Neural-network predictions for possibly hypothetical materials (not simulated directly):

cubic CaF$_2$(110)/cubic FeSi(110) interface by ML-r²SCAN+rVV10 → interface dipole -2.4 eV
Mg$_5$PtAg$_4$ intermetallic in P4/mmm by ML-r2SCAN meta-GGA → solar absorptance of an opaque sample 18 %
I41/amd Sn(100) on C2/c Y2SiO5(20-1) by ML-r²SCAN+rVV10 → interface dipole 0.9 eV
SnCs$_2$I$_4$Br$_2$ in Pm by ML-r2SCAN meta-GGA → magnetic moment 0.00 μB per atom